Surrogate-model predictions

With ML-r²SCAN+rVV10, we obtain for VP(10$\bar{1}$0)/PtGeSe(010) (remark: this method failed a lab check: work of separation) an interface separation energy of 1.1 J/m2.
With ML-r²SCAN+rVV10, we obtain for KBiS$_{2}$(10$\bar{1}$4)/IrAs$_{3}$(100) an interface separation energy of 0.49 J/m2.
With ML-r²SCAN+rVV10, we obtain for CrB(010)/Cu$_{3}$Al(021) an interface separation energy of 3.47 J/m2.
With ML-r²SCAN+rVV10, we obtain for Os(0001)/NaLuS$_{2}$(10$\bar{1}$4) (remark: this method failed a lab check: work of separation) an interface separation energy of 1.32 J/m2.
With ML-r²SCAN+rVV10, we obtain for P42/mnm RuO2(101) on P63/mmc WSe2(0001) (remark: this method failed a lab check: work of separation) an interface separation energy of 0.45 J/m2.
With ML-r²SCAN+rVV10, we obtain for P63/mmc Zr2InN(0001) on P4/mmm CuAu(101) an interface separation energy of 3.83 J/m2.
With ML-r²SCAN+rVV10, we obtain for PbF$_{4}$(001)/LiI(100) an interface separation energy of 0.75 J/m2.
With ML-r²SCAN+rVV10, we obtain for Ti$_{3}$AlN(100)/CaHCl(001) (remark: this method failed a lab check: work of separation) an interface separation energy of 0.36 J/m2.
Calculations on TiB(001)/fcc Co(100) with ML-r²SCAN+rVV10 yield an interface separation energy of 4.42 J/m2.
Calculations on R-3 Mo3Te4(10-11) on C2/m Pt3Si(110) with ML-r²SCAN+rVV10 yield an interface separation energy of 1.44 J/m2.
With ML-r²SCAN+rVV10, we obtain for the Ta(110)/OsO$_{2}$(110) interface (remark: this method has passed no lab check, and failed one on pairs that react) a work of interfacial separation per unit area of 4.57 J/m2.
With ML-r²SCAN+rVV10, we obtain for VNi$_{3}$(101)/Ge(100) (remark: this method failed a lab check: work of separation) an interface separation energy of 3.4 J/m2.
Calculations on TaAs$_{2}$(10$\bar{1}$)/BeO(10$\bar{1}$0) with ML-r²SCAN+rVV10 (remark: this method failed a lab check: work of separation) yield an interface separation energy of 0.42 J/m2.
Calculations on NbSi$_{2}$(10$\bar{1}$0)/Yb(111) with ML-r²SCAN+rVV10 yield an interface separation energy of 2.63 J/m2.
With ML-r²SCAN+rVV10, we obtain for ScPt(110)/LaTaO$_{4}$(100) (remark: this method failed a lab check: work of separation) an interface separation energy of 1.42 J/m2.
Calculations on ThRh$_{3}$(110)/GeS(001) with ML-r²SCAN+rVV10 (remark: this method failed a lab check: work of separation) yield an interface separation energy of 2.81 J/m2.
Calculations on cubic CoAl(110) grown on orthorhombic Ag2BaSnSe4(010) with ML-r²SCAN+rVV10 (remark: this method failed a lab check: work of separation) yield an interface separation energy of 1.7 J/m2.
With ML-r²SCAN+rVV10, we obtain for Cr$_{2}$AlC(0001)/AlPO$_{4}$(10$\bar{1}$0) (remark: this method failed a lab check: work of separation) an interface separation energy of 0.91 J/m2.
With ML-r²SCAN+rVV10, we obtain for HfMo$_{2}$(110)/CuInS$_{2}$(110) (remark: this method failed a lab check: work of separation) an interface separation energy of 3.23 J/m2.
With ML-r²SCAN+rVV10, we obtain for the Au(111)/B-ended AlB$_{2}$(0001) interface (remark: this method has passed no lab check, and failed one on pairs that react) a work of interfacial separation per unit area of 2.09 J/m2.
Calculations on NaBiO$_{3}$(0001)/LiNbO$_{2}$(0001) with ML-r²SCAN+rVV10 yield an interface separation energy of 1.79 J/m2.
Calculations on Pnma Sr2Ge(100) on R-3c GaF3(01-12) with ML-r²SCAN+rVV10 yield an interface separation energy of 1.12 J/m2.